Machine-learning estimates, not calculations

A Lu atom occupying a B site next to Si in place of one B atom in h-BN was studied in ML-predicted HSE06, where its binding energy of the complex formed via Lu_B(0) + Si_B(-1) → Lu_B–Si_B(-1) equals 1.14 eV.
Within estimated HSE06, F on Se's site next to interstitial vanadium (V, which isn't a vacancy) in 2H-WSe2 (space group P63/mmc) is found to have a binding energy (positive if they attract) (F_Se(0) + vanadium_i(+2) → F_Se–vanadium_i(+2)) of 0.45 eV.
Within estimated HSE06, the first-neighbour pair formed by the Cl_O substitutional defect and substitutional As on the Si site in hafnon, HfSiO4 is found to have a binding energy (positive if they attract) (As_Si(-3) + Cl_O(-1) → As_Si–Cl_O(-4)) of 0.65 eV.
The Be_i-Li_i complex in bixbyite Y2O3 was studied in surrogate HSE06, where its binding energy when E_F lies at mid-gap equals -0.45 eV.